Formula	Space group	Method	Absorption cross section per unit volume of a small sphere in water from 400 to 700 nm [μm²/μm³]
Sr3La17Ag6Pd10	P3m1, No. 156	ML-DFT-r2SCAN	26.4
La6CoSn3B2Ir6Au2	P3m1, No. 156	ML-DFT-r2SCAN	14.6
YOs2	Fd-3m, No. 227	ML-DFT-r2SCAN	10.8
Ir2W2Rh	I4/mmm, No. 139	ML-DFT-r2SCAN	8.44
VPdNi2	P4/mmm, No. 123	ML-DFT-r2SCAN	8.85
Sc4ZrAl3	P4/mmm, No. 123	ML-DFT-r2SCAN	14.9
TiCo3Si3B6N3	Pmc2_1, No. 26	ML-DFT-r2SCAN	13.6
TiRh12C4NO6	P4/mmm, No. 123	ML-DFT-r2SCAN	13.9
CaHfRuSi2	I-4m2, No. 119	ML-DFT-r2SCAN	14.4
NbIrPt	R-3, No. 148	ML-DFT-r2SCAN	8.17
MgPd12Cu3	P4/mmm, No. 123	ML-DFT-r2SCAN	17.8
Ti6RhPt	I4/mmm	ML-DFT-r2SCAN	14.3